Within ML-r²SCAN, the (110) surface of Ta6Mn16Sn7 in Fm-3m is found to have a r²SCAN adsorption energy of OH of -1.90 eV.